Estimated by a model fitted to DFT

Crystal  Functional  Remark  Interface separation energy [J/m²]
LuIr₂(100) on top of Si₃Ge(112) [diamond structure (110)]  estimated r²SCAN+rVV10  this method failed a lab check: work of separation  3.6
Cu(100) on top of BaBr₂(101)  estimated r²SCAN+rVV10  this method failed a lab check: work of separation  0.5